Machine-learning estimates, not calculations

{"compound": "Pm-3m TbMg(110) on I4/mcm Co2B(211)", "method": "ML-predicted r²SCAN+rVV10", "work of separation [J/m²]": 3.3}
{"compound": "cubic AuZn(100) covered by cubic FeNi₃(100)", "method": "ML-predicted r²SCAN+rVV10", "work of separation [J/m²]": 3.7}